Machine-learning estimates, not calculations

surrogate r²SCAN gives Ru migration by the interstitial mechanism in HfO2 in P21/c (monoclinic, charge +4) a migration barrier of 3.19 eV.